Machine-learning estimates, not calculations

1. wurtzite BeO, interstitially diffusing Fe in charge state +3: ML-estimated r2SCAN migration barrier 1.81 eV
2. polar orthorhombic HfO2, vacancy of O next to interstitial Li: ML-predicted HSE06 association energy for v_O(-2) + Li_i(-1) → v_O–Li_i(-3) 1.13 eV
3. β-Ga2O3, V_Ga-Li_i complex: surrogate HSE06 (remark: shallow levels aren't counted) distance of the 0/-1 level below the conduction band 2.85 eV
4. β-Si3N4, Hf_Si substitutional defect and Zr on the Si sublattice on neighbouring sites: ML-HSE06 binding energy, neutral complex from neutral partners 0.03 eV